Machine-learning estimates, not calculations

Q: What does estimated r²SCAN+rVV10 give for R32 Ni3S2(10-11) on P-4m2 InGaAs2(100) [zincblende (110)] (remark: this method failed a lab check: work of separation)?
A: The W_sep is 0.88 J/m2.

Q: What does estimated r²SCAN+rVV10 give for tetragonal WSi2(001) covered by α-Ta(100)?
A: The W_sep is 5.07 J/m2.